Please note that all values here are machine-learned estimates of the indicated method's results, not actual calculations or measurements. Some random noise has been added.

Q: What is the surrogate HSE06 neutral-pair binding energy (positive when the pair is more stable than its separate neutral parts) for the Ag_i defect and the Ag interstitial side by side in β-Ga2O3? A: 0.2 eV.
Surrogate r2SCAN predicts the bulk-to-interface transfer energy (dopant energy at the best interface site minus that in the semiconductor) for a single C interstitial at the buried interface of Y2Au-covered Si(001) (remark: an idealized interface) to be about -2.8 eV.
At the surrogate r2SCAN level, the separation energy per unit area (after relaxation, impurity kept on the side that minimizes the energy) for an interface holding B impurities at 1.0e15 cm⁻² between Hf(0001) and Pd2Si(11-21) (Fe2P structure) (remark: not checked against measurements) is 2.7 J/m2.
We consider the nearest-neighbour configuration of one Au atom in place of a host Ge atom and H on a host lattice site in germanium, for which the surrogate HSE06 binding energy (neutral pair relative to its separate neutral parts, positive if bound) is 0.6 eV.
For one Br atom in place of a host Si atom immediately neighbouring H substituting for Si in Si (Fd-3m), surrogate HSE06 gives the defect-pair binding energy (all species neutral, positive for attraction) as 3.12 eV.
Our surrogate r2SCAN estimate of the segregation energy (best interface site versus semiconductor bulk, negative values favour pile-up) for an interface between Ru2Si and SiGe(110) containing substitutional Ga (remark: an idealized interface) is -0.7 eV.
The surrogate HSE06 value of the neutral-state binding energy for the Co-on-Si substitution paired with the Cl interstitial at nearest-neighbour distance in silicon is about 1.2 eV.
The surrogate HSE06 result for the binding energy (neutral pair relative to its separate neutral parts, positive if bound) of a single Mn atom replacing Si in the first coordination shell of one O atom in an interstitial position in Si is 0.62 eV.
For interstitial Ti at the interface that SiGe(001) forms with Li (remark: an idealized interface), surrogate r2SCAN gives the bulk-to-interface segregation energy as -0.5 eV.
The pair binding energy (energy of the isolated neutral defects minus that of the neutral pair) obtained with surrogate HSE06 for Si containing the Ru_i defect and substitutional S as nearest neighbours is 1.3 eV.
In the surrogate r2SCAN description of the Sb(0001)/B-ended ScB2(11-21) (aluminium diboride structure) boundary decorated with a sheet density of 1.9e14 N atoms per cm² (remark: not checked against measurements), the work of separation (relaxed separated slabs minus the joined interface, per unit area, with the impurity on its preferred side) is 0.8 J/m².
Surrogate HSE06 capture energy (drop in energy on adding one neutral interstitial to the neutral cluster) for Mo at an interstitial site attached to a cluster of one N substituted next to a vacancy in Si (Fd-3m): about 3.0 eV.
According to surrogate r2SCAN+rVV10, the work of separation after relaxation for a layer of Sb(0001) on a substrate of Al2O3(0001) (corundum structure) with 5.8e14 atoms/cm² of Al sandwiched between them (remark: this method failed a lab check: a work of adhesion's change between two substrates) equals 1.1 J/m2.
[surrogate HSE06] The defect binding energy (pair and separate parts all uncharged, positive means bound) for Cr at an interstitial site and interstitial Al on neighbouring sites in MgO is 3.20 eV.
The table lists the surrogate r2SCAN relaxed separation work (lower of the values for leaving the impurity on the film or on the substrate) for Na(110) bonded to TaN-ended TaN(0001) (ε-TaN structure) with B at a dose of 8.6e14 cm^-2 in between (remark: not checked against measurements) as 1.2 J/m².
If you need the incremental interstitial binding energy for an interstitial Mo atom added to a vacancy whose nearest neighbours include one B in germanium (remark: all defects neutral), surrogate HSE06 gives 4.22 eV.
